Rough figures, taken from calculations and perturbed at random.

Here the conduction-band offset (Si0.40625Ge0.59375 minus Si0.21875Ge0.78125) for the interface of Si0.21875Ge0.78125 with Si0.40625Ge0.59375 (substrate: Si0.46875Ge0.53125(001)) is given by approximate HSE06 + SOC as -0.25 eV.
Going by approximate dielectric-dependent hybrid + SOC, the conduction-band offset (PbSnO3 minus BaZr0.5Ti0.5O3) for the interface of BaZr0.5Ti0.5O3 with lead metastannate (substrate: PbSnO3(001)) (remark: this method failed a lab check: barrier for electrons) should be -0.5 eV.
[approximate HSE06 + SOC] The conduction-band offset (In0.8125Al0.1875As0.125P0.875 minus Zn0.0625Mg0.9375S0.4375Se0.5625) for Zn0.0625Mg0.9375S0.4375Se0.5625/In0.8125Al0.1875As0.125P0.875 on ZnS0.375Te0.625(110) (remark: this method failed a lab check: barrier for electrons) is -0.37 eV.
Our approximate HSE06 + SOC estimate of the conduction-band offset (Cd0.1875Mg0.8125Se0.1875Te0.8125 minus Cd0.0625Mg0.9375Te) for the interface of Cd0.0625Mg0.9375Te with Cd0.1875Mg0.8125Se0.1875Te0.8125 (substrate: Cd0.0625Mg0.9375Te(001)) is -0.48 eV.
Using approximate dielectric-dependent hybrid + SOC, we find that the conduction-band offset (β-Al0.5In0.25Ga1.25O3 minus β-AlIn0.25Ga0.75O3) for the interface of β-AlIn0.25Ga0.75O3 with β-Al0.5In0.25Ga1.25O3 (substrate: β-Al0.5In0.25Ga1.25O3(−201)) is about -0.39 eV.
For the interface of β-Al1.5In0.5O3 with β-Al1.25In0.5Ga0.25O3 (substrate: β-Al1.25In0.5Ga0.25O3(−201)), the approximate dielectric-dependent hybrid + SOC conduction-band offset (β-Al1.25In0.5Ga0.25O3 minus β-Al1.5In0.5O3) is -0.03 eV.
Based on approximate HSE06 + SOC, the conduction-band offset (InP minus MgSe) for the interface of magnesium selenide with indium phosphide (substrate: InP(110)) (remark: this method failed a lab check: barrier for electrons) is estimated at -1.05 eV.
With approximate dielectric-dependent hybrid + SOC, the conduction-band offset (NaTaO3 minus YGaO3) for the interface of YGaO3 with sodium tantalate (substrate: SrTiO3(001)) (remark: this method failed a lab check: barrier for electrons) is about -1.75 eV.
In the case of the interface of In0.375Ga0.625P0.375Sb0.625 with Zn0.75Cd0.25Se (substrate: InP(110)) (remark: this method failed a lab check: barrier for electrons), the conduction-band offset (Zn0.75Cd0.25Se minus In0.375Ga0.625P0.375Sb0.625) from approximate HSE06 + SOC is 0.01 eV.
Based on approximate dielectric-dependent hybrid + SOC, the conduction-band offset (LaScO3 minus SrSnO3) for SrSnO3/LaScO3 on SrSnO3(001) (remark: this method failed a lab check: barrier for electrons) is estimated at 2.70 eV.
Approximate HSE06 + SOC conduction-band offset (Al0.6875Ga0.3125As minus AlAs) for the interface of aluminum arsenide with Al0.6875Ga0.3125As (substrate: Al0.6875Ga0.3125As(001)): about 0.1 eV.
Based on approximate HSE06 + SOC, the conduction-band offset (InP minus ZnSe0.75Te0.25) for the interface of ZnSe0.75Te0.25 with indium phosphide (substrate: InP(110)) (remark: this method failed a lab check: barrier for electrons) is estimated at about -0.28 eV.
We report the approximate dielectric-dependent hybrid + SOC conduction-band offset (Sr0.5Pb0.5SnO3 minus LaAl0.5Lu0.5O3) for the interface of LaAl0.5Lu0.5O3 with Sr0.5Pb0.5SnO3 (substrate: LaAl0.5Lu0.5O3(001)) (remark: this method failed a lab check: barrier for electrons) as about -2.75 eV.
